Neither calculated nor measured, every value below is a machine-learned model's estimate of what the named method would find. Some random noise has been added.

With the estimated r²SCAN+rVV10 functional, the work of separation after relaxation for an interface holding 2.9 atoms/nm² of fluorine between Na(110) and LaAlO3(10-10) (remark: this method failed a lab check: a work of adhesion's change between two substrates) works out to about 0.94 J m⁻².
In estimated r²SCAN+rVV10, the relaxed separation work (lower of the values for leaving the impurity on the film or on the substrate) associated with corundum-structured Al2O3(0001) covered first with 5.1 atoms of fluorine per square nanometre and then with In(101) (remark: this method failed a lab check: a work of adhesion's change between two substrates) is 1.27 J m⁻².
In the case of a layer of In(101) on a substrate of NbB(010) with oxygen at an areal density of 5.2 nm^-2 sandwiched between them (remark: this method has passed no lab check, and failed one on pairs that react), the relaxed interfacial work of separation from estimated r²SCAN+rVV10 is about 2.13 J m⁻².
For an interface holding an amount of boron equivalent to 0.43 ML between Ru(0001) and LiF(001) (remark: not checked against measurements), the relaxed work of separation expected from estimated r2SCAN is 0.43 J m⁻².
Result for the Au(001)-on-Si-terminated CoSi(111) interface carrying 9.0 atoms/nm² of boron (remark: not checked against measurements), estimated r2SCAN level, interfacial work of separation: 1.83 J m⁻².
For Cu(001)/Mo2C(111) with oxygen impurities at 6.1e14 cm⁻² between film and substrate (remark: this method has passed no lab check, and failed one on pairs that react), estimated r²SCAN+rVV10 gives the impurity-modified work of separation as 1.77 J m⁻².
Estimated r2SCAN puts the relaxed interfacial work of separation for Sb(0001) on C54-structured TiSi2(001) with a sheet density of 1.4e15 fluorine atoms per cm² between them (remark: not checked against measurements) at 0.14 J m⁻².
For RuO2(101) covered first with 0.15 ML of carbon and then with Pd(001) (remark: this method has passed no lab check, and failed one on pairs that react), the estimated r²SCAN+rVV10 interfacial work of separation is about 1.9 J m⁻².
With exchange and correlation described by estimated r2SCAN, the film-substrate work of separation (including relaxation, with the impurity remaining on the surface where it is more stable) for the Sb(0001)/Pd2Si(11-21) interface with 3.8 atoms of phosphorus per square nanometre (remark: not checked against measurements) is 0.5 J m⁻².
Next is TaSi2(11-21) coated with CuZn(110), with 9.6e14 sulfur atoms per square centimetre at the boundary (remark: this method has passed no lab check, and failed one on pairs that react), where estimated r²SCAN+rVV10 puts the interfacial work of separation at about 1.29 J m⁻².
With the estimated r2SCAN functional, the work of adhesion (energy per area to part the interface into relaxed surfaces, leaving the impurity where the energy is lower) for the Pd(111)/Al-terminated LiAlO2(101) interface with an amount of nitrogen equivalent to 0.85 ML (remark: not checked against measurements) works out to 0.21 J m⁻².
What does estimated r²SCAN+rVV10 give for the relaxed separation work (lower of the values for leaving the impurity on the film or on the substrate) of Mo(110) deposited over zirconium at a coverage of 0.78 ML on Sr-terminated SrHfO3(010) (remark: this method failed a lab check: a work of adhesion's change between two substrates)? 1.3 J m⁻².
The estimated r2SCAN value of the impurity-modified work of separation for Al(001) in contact with β-gallia-structured Ga2O3(010) across an interface containing 8.0e14 magnesium atoms per square centimetre (remark: not checked against measurements) is 1.5 J m⁻².
